Predictions of a model fitted to DFT for real and hypothetical materials (not simulated directly).

compound  symmetry  theory  ρ(300 K) [μΩ·cm]
Zr4GaC2  Cmcm  ML-r2SCAN meta-GGA  38.7